Surrogate-model predictions

## YbHg (111)/CaHCl (001)
surrogate r²SCAN+rVV10 results
remark: this method failed a lab check: work of separation
W_sep: 0.38 J/m²

## Pm-3m CuAu3(110) on I-43d Sc4C3(110)
surrogate r²SCAN+rVV10 results
remark: this method failed a lab check: work of separation
W_sep: 3.04 J/m²

## cubic ZrO2 (110)/MoO3 (100)
surrogate r²SCAN+rVV10 results
W_sep: 0.66 J/m²

## FeNi (001)/GeAsSe (001)
surrogate r²SCAN+rVV10 results
remark: this method failed a lab check: work of separation
W_sep: 1.64 J/m²